Estimates, from a fitted model

The ML-estimated point of fusion of LuMg2 is 1303 K at ambient temperature.
The ML-estimated energy gap of P2Se8Sr3 is 2.3 eV at ambient temperature.
The ML-estimated Debye characteristic temperature of CuSbAu is 210 kelvin at ambient temperature.
The ML-estimated static permittivity of Cd0.48Cu0.52Si2O5 is 5.6 at ambient temperature.